Machine-learning estimates, not calculations

hexagonal WC(10-11) covered by hexagonal Ti₂GaC(0001) | ML-r2SCAN+rVV10 | work of separation (WoS) 5 J/m²
P42/mnm RuO2(110) on P6/mmm CoSn(0001) | ML-r2SCAN+rVV10 | work of separation (WoS) 2.4 J/m²
Aea2 Si2CN4(100) on P-3m1 BaMg2Sb2(0001) | ML-r2SCAN+rVV10 | work of separation (WoS) 1.2 J/m²
hexagonal Pt₂Ge(10-10) covered by cubic V₃Si(110) | ML-r2SCAN+rVV10 | work of separation (WoS) 5.2 J/m²
tetragonal Ca₄As₂O(001) covered by cubic TaN(100) | ML-r2SCAN+rVV10 (remark: this method failed a lab check: work of separation) | work of separation (WoS) 1.2 J/m²
YF₃(111) (β-YF3 type) covered by Ga(010) | ML-r2SCAN+rVV10 (remark: this method failed a lab check: a work of adhesion's change between two substrates) | interfacial cleavage energy 0.4 J/m²
cubic Rb₂O(111) covered by fcc Al(100) | ML-r2SCAN+rVV10 (remark: this method failed a lab check: work of separation) | work of separation (WoS) 0.4 J/m²
Pnma LaInO3(100) on Fm-3m Na2S(110) | ML-r2SCAN+rVV10 | work of separation (WoS) 0.8 J/m²
Fm-3m ZrB12(100) on Im-3m Na(100) | ML-r2SCAN+rVV10 | work of separation (WoS) 1.5 J/m²
Fd-3m PrPt2(111) on Pnma YScO3(110) | ML-r2SCAN+rVV10 (remark: this method failed a lab check: work of separation) | work of separation (WoS) 2.2 J/m²
P63/mmc Ti(0001) on P-62m CaP(10-10) | ML-r2SCAN+rVV10 (remark: this method failed a lab check: work of separation) | work of separation (WoS) 2.7 J/m²
Cmce LaOS(201) on R-3m KHoS2(10-14) | ML-r2SCAN+rVV10 | work of separation (WoS) 0.8 J/m²
hexagonal MoSe₂(0001) covered by cubic RuAl(111) | ML-r2SCAN+rVV10 (remark: this method failed a lab check: work of separation) | work of separation (WoS) 1.4 J/m²
orthorhombic Ni₃B(010) covered by C40 NbGe₂(10-10) | ML-r2SCAN+rVV10 | work of separation (WoS) 4 J/m²
I41/amd Sn(110) on I4/mcm W2B(101) | ML-r2SCAN+rVV10 | work of separation (WoS) 3 J/m²
rhombohedral CdCN₂(01-12) covered by cubic ZnS(100) | ML-r2SCAN+rVV10 | work of separation (WoS) 0.7 J/m²
anti-Ruddlesden–Popper Ca₄Bi₂O(001) covered by tetragonal TaAs(103) | ML-r2SCAN+rVV10 (remark: this method failed a lab check: work of separation) | work of separation (WoS) 0.8 J/m²
Fm-3m Au(111) on R-3m Pt2Te3(0001) | ML-r2SCAN+rVV10 | work of separation (WoS) 1 J/m²
ScN(001) (rock salt type) covered by Cu(001) | ML-r2SCAN+rVV10 (remark: this method failed its lab check) | interfacial cleavage energy 1.6 J/m²